Compound, Space group, System, Method, Remark, (+1/0) charge transition level below the CBM [eV]
Fr3Ag3As16Pd7, #1, Se-on-As substitution, ML-r2SCAN with HSE06 band edges, further charges may be stable, 0.10